Estimates from a network trained on simulations for known or invented materials.

Compound; Space group; Case; Method; Remark; Result
amorphous Si73Al22Ti5 oxynitride with 19% N; -; -; an ML model of a learned potential; -; density 2.53 g/cm³
CaMg(SbO4)F; C2/c; O on F's site, in the growth that favours it most; ML-r²SCAN with HSE06 band edges; further charges may be stable; formation energy with Fermi level in mid gap 1.32 eV
Fe₂Ag₃Pd₃F₂₈; P1̄; -; ML-r²SCAN+U and HSE06; -; static dielectric constant 6.47
Hf₀.₇₇Ti₀.₂₃O₀.₈₂N₀.₇₉ glass; -; -; ML-r²SCAN+rVV10; a learned potential made the glass; density 8.88 g/cm³